Machine-learning estimates, not calculations

formula	functional	remark	work of separation [J/m²]
hexagonal Lu(10-10) grown on monoclinic Nb6C5(11-1)	surrogate r2SCAN+rVV10	-	4.15
tetragonal TaMoN(001) grown on cubic RbCaF3(110)	surrogate r2SCAN+rVV10	this method failed a lab check: work of separation	0.89
R-3 Pd20Te7(11-20) on P4/mbm Hf3Si2(100)	surrogate r2SCAN+rVV10	-	4.15
orthorhombic ScSi(111) grown on monoclinic CuAl(11-2)	surrogate r2SCAN+rVV10	-	2.46
Ta(110) on YPO4(100) (zircon structure)	surrogate r2SCAN+rVV10	this method failed a lab check: a work of adhesion's change between two substrates	1.22
Pm-3m LaSn3(100) on Fm-3m BaSe(100)	surrogate r2SCAN+rVV10	this method failed a lab check: work of separation	1.06
tetragonal AlInAs2(001) [zincblende (100)] grown on orthorhombic Sb2Se3(101)	surrogate r2SCAN+rVV10	-	0.53
orthorhombic TaNi3(010) grown on cubic Rh(111)	surrogate r2SCAN+rVV10	-	5.25
W(110) [Im-3m] grown on cubic CuI(110)	surrogate r2SCAN+rVV10	this method failed a lab check: work of separation	1.55
cubic MgAu(110) grown on hexagonal ZnO(11-20)	surrogate r2SCAN+rVV10	this method failed a lab check: work of separation	1.61
Ce(001) in contact with Fe2P-structured Pd2Si(0001)	surrogate r2SCAN+rVV10	this method has passed no lab check, and failed one on pairs that react	3.25
HfO2(100) [Pca21] grown on cubic RuGe(100)	surrogate r2SCAN+rVV10	-	1.41
I4/mcm Fe2B(101) on F-43m TiPtGe(110)	surrogate r2SCAN+rVV10	this method failed a lab check: work of separation	3.8
Zr(0001) in contact with orthorhombic perovskite-structured CaSnO3(001)	surrogate r2SCAN+rVV10	this method failed a lab check: a work of adhesion's change between two substrates	4.68
TiO2(100) [P42/mnm] grown on monoclinic Bi2O3(010)	surrogate r2SCAN+rVV10	-	0.55
cubic CdS(111)A grown on InSe(0001) [P63/mmc]	surrogate r2SCAN+rVV10	-	0.34
cubic Co2FeAl(111) grown on cubic TbMg(111)	surrogate r2SCAN+rVV10	-	3.27
orthorhombic ScGe(111) grown on tetragonal TiH2(101)	surrogate r2SCAN+rVV10	-	1.78
cubic K(100) grown on monoclinic NdS2(100)	surrogate r2SCAN+rVV10	this method failed a lab check: work of separation	0.67
tetragonal BaNb7O9(001) grown on tetragonal BaO2(001)	surrogate r2SCAN+rVV10	this method failed a lab check: work of separation	0.94
P63/mmc Lu(10-10) on Fm-3m TiC(100)	surrogate r2SCAN+rVV10	-	2.83
cubic ZrIr3(100) grown on tetragonal ZnSnP2(110)	surrogate r2SCAN+rVV10	this method failed a lab check: work of separation	3.8
cubic Co(110) grown on tetragonal Ba2ZrS4(001)	surrogate r2SCAN+rVV10	this method failed a lab check: work of separation	1.26
R-3c Ti2O3(01-12) on P21 HfZrO4(10-2) [ferroelectric hafnia (210)]	surrogate r2SCAN+rVV10	this method failed a lab check: work of separation	2.22